At the ML-r2SCAN level, Cu3H2 (space group No. 167) shows a shear modulus of elasticity of 34.7 GPa.
At the ML-r2SCAN level, RhAu2Al2 (space group No. 139) shows a shear modulus of elasticity of 46.1 GPa.
At the ML-r2SCAN+U level, CeFeW3O12 (space group No. 2) shows a shear modulus of elasticity of 26.5 GPa.
At the ML-PBEsol level, ReRu3Si4 (space group No. 229) shows a shear modulus of elasticity of 116 GPa.
At the ML-r2SCAN+rVV10 level, Ni5AsCd2 (space group No. 139) shows a shear modulus of elasticity of 52 GPa.
According to ML-r2SCAN, Y3Sc3P4S2 (space group P-3m1) has a shear modulus of elasticity of 67 GPa.
At the ML-r2SCAN+U level, Cs4Mg10Mn2Sn6Pb3O32 (space group No. 47) shows a shear modulus of elasticity of 58 GPa.
According to ML-r2SCAN, Ca2Co5B4 (space group Fmmm) has a shear modulus of elasticity of 102 GPa.
At the ML-r2SCAN+rVV10 level, Na3CeNp2Se6 (space group No. 10) shows a shear modulus of elasticity of 26.5 GPa.
According to ML-r2SCAN, MnAlAg3Pd2Pt (space group P4mm) has a shear modulus of elasticity of 46.7 GPa.
At the ML-r2SCAN level, YbAgSi (space group No. 189) shows a shear modulus of elasticity of 45.7 GPa.
At the ML-r2SCAN level, TiNbC (space group No. 59) shows a shear modulus of elasticity of 94 GPa.
According to ML-r2SCAN, Hf2RuGa2 (space group No. 8) has a shear modulus of elasticity of 67 GPa.
At the ML-r2SCAN level, La5Mg4Al6Co6 (space group No. 123) shows a shear modulus of elasticity of 34.0 GPa.
At the ML-r2SCAN+U+rVV10 level, TiGeAs2TeO12 (space group No. 2) shows a shear modulus of elasticity of 55 GPa.
At the ML-r2SCAN+U level, Zn5Ni3O8 (space group R-3m) shows a shear modulus of elasticity of 84 GPa.
According to ML-r2SCAN+U, Bi2MgPtO8 (space group No. 107) has a shear modulus of elasticity of 67 GPa.
According to ML-r2SCAN, AuSi15N16 (space group Cm) has a shear modulus of elasticity of 104 GPa.
According to ML-r2SCAN+rVV10, C16H12Br2N4O2 (space group P-1) has a shear modulus of elasticity of 5.9 GPa.
According to ML-PBEsol, La4Ir4PdRh4Au3 (space group No. 11) has a shear modulus of elasticity of 53 GPa.
At the ML-r2SCAN level, NiBe7 (space group No. 225) shows a shear modulus of elasticity of 85 GPa.
At the ML-r2SCAN level, YbTh31MnFeHg4 (space group No. 123) shows a shear modulus of elasticity of 32.1 GPa.
At the ML-r2SCAN+rVV10 level, K3Bi3NpS8 (space group No. 166) shows a shear modulus of elasticity of 21.7 GPa.
According to ML-r2SCAN, Y4CoCu3 (space group No. 6) has a shear modulus of elasticity of 23.2 GPa.